## SrCaLa3Mg2Pd (Cmcm, no. 63)
ML-DFT-r2SCAN results
width of hyperbolic range: 0.00 eV

## La18ZrIn3P6Se10 (P42/mnm, no. 136)
ML-DFT-r2SCAN results
width of hyperbolic range: 0.00 eV

## Zr4Tl3Ga3CuPd (P-42m, no. 111)
ML-DFT-r2SCAN results
width of hyperbolic range: 0.00 eV

## In2AgZn2 (P4/mbm, no. 127)
ML-DFT-r2SCAN results
width of hyperbolic range: 0.00 eV

## MgVCa3 (Cmcm)
ML-DFT-r2SCAN results
width of hyperbolic range: 0.00 eV

## ScIrPt2 (P4/mmm, no. 123)
ML-DFT-r2SCAN results
width of hyperbolic range: 0.00 eV

## HoBe2SiNi6 (P63mc, no. 186)
ML-DFT-r2SCAN results
width of hyperbolic range: 0.00 eV

## Y2MgPt4Zn3 (P-4m2)
ML-DFT-r2SCAN results
width of hyperbolic range: 0.00 eV

## TiHf2Ag3 (P4/mmm, no. 123)
ML-DFT-r2SCAN results
width of hyperbolic range: 0.00 eV

## Pt2CaRh (Amm2, no. 38)
ML-r²SCAN+rVV10 results
width of hyperbolic range: 0.00 eV

## ScGe3Zr3Bi8 (R-3m)
ML-DFT-r2SCAN results
width of hyperbolic range: 0.00 eV

## CaRhZn (Imma, no. 74)
ML-DFT-r2SCAN results
width of hyperbolic range: 0.00 eV

## La3Al3Cu4Re4 (Cmcm, no. 63)
ML-DFT-r2SCAN results
width of hyperbolic range: 0.00 eV

## PdPt3 (P4/mmm, no. 123)
ML-DFT-r2SCAN results
width of hyperbolic range: 0.00 eV

## YPt2In5 (Immm, no. 71)
ML-DFT-r2SCAN results
width of hyperbolic range: 0.00 eV

## La7Mg3AlCu2Ir4 (P-4m2, no. 115)
ML-DFT-r2SCAN results
width of hyperbolic range: 0.00 eV

## MgMn3Ni12Te24 (R-3m, no. 166)
ML-DFT-r2SCAN results
width of hyperbolic range: 0.00 eV

## Zn7GaCo6Ge8Rh14 (P-4m2, no. 115)
ML-DFT-r2SCAN results
width of hyperbolic range: 0.00 eV

## Mg3Ag6Ga (P2221)
ML-DFT-r2SCAN results
width of hyperbolic range: 0.00 eV

## Co2NiSi (I-4m2, no. 119)
ML-DFT-r2SCAN results
width of hyperbolic range: 0.00 eV

## Pd2IrCuB (P4/mmm, no. 123)
ML-DFT-r2SCAN results
width of hyperbolic range: 0.00 eV

## Fe9Ni3Ge5C2 (P-62m)
ML-DFT-r2SCAN results
width of hyperbolic range: 0.00 eV

## Yb2CoSi6 (Amm2, no. 38)
ML-DFT-r2SCAN results
width of hyperbolic range: 0.00 eV

## Ti3GeC2 (P63/mmc)
ML-DFT-r2SCAN results
width of hyperbolic range: 0.00 eV